# Predictions of a model fitted to DFT for known or invented materials (not first-principles results)

Task: estimate the ML model of a dielectric-dependent hybrid + SOC result for the interface of AgNbO$_3$ with KTaO$_3$, (001) orientation, at the in-plane lattice constant of KTa$_{0.5}$Sb$_{0.5}$O$_3$ (remark: this method failed a lab check).
Answer: E$_c$(KTaO$_3$) - E$_c$(AgNbO$_3$) 0.64 eV

Q: What does an ML model of a dielectric-dependent hybrid + SOC give for the interface of β-Al$_{0.25}$In$_{0.5}$Ga$_{1.25}$O$_3$ with β-AlGaO$_3$, ($\bar{2}$01) orientation, at the in-plane lattice constant of β-Al$_{0.5}$Ga$_{1.5}$O$_3$ (remark: this method failed a lab check)?
A: The E$_c$(β-AlGaO$_3$) - E$_c$(β-Al$_{0.25}$In$_{0.5}$Ga$_{1.25}$O$_3$) is 0.97 eV.

Task: estimate the ML model of a dielectric-dependent hybrid + SOC result for BaHf0.75Ti0.25O3/SrSnO3 on SrTiO3(001) (remark: this method failed a lab check).
Answer: E$_c$(SrSnO$_3$) - E$_c$(BaHf$_{0.75}$Ti$_{0.25}$O$_3$) -0.38 eV

Task: estimate the ML model of a dielectric-dependent hybrid + SOC result for the interface of Sr$_{0.5}$Pb$_{0.5}$TiO$_3$ with BaSnO$_3$, (001) orientation, at the in-plane lattice constant of Sr$_{0.5}$Pb$_{0.5}$Zr$_{0.25}$Ti$_{0.75}$O$_3$ (remark: this method failed a lab check).
Answer: E$_c$(BaSnO$_3$) - E$_c$(Sr$_{0.5}$Pb$_{0.5}$TiO$_3$) -0.60 eV